Values estimated by a neural network for known or invented materials (not first-principles results).

formula, space group, functional, remark, result
antiperovskite Ti3InN(100) deposited on hexagonal WSe2(0001), -, ML-r2SCAN+rVV10 with HSE06 band edges, this method failed a lab check, electron barrier height 0.5 eV
MgNiZn2, P4/mmm, ML-r²SCAN, -, E_f -0.2 eV/atom